Predictions of a model fitted to DFT for materials that may not exist.

Within ML-r2SCAN, RbNbSBr4 (C2, monoclinic) is found to have an electronic permittivity by r2SCAN of 4.0.
CsRbSiTeS2 (C2/m, monoclinic) was studied in ML-r2SCAN and r2SCAN+rVV10, where its electronic permittivity equals 3.6.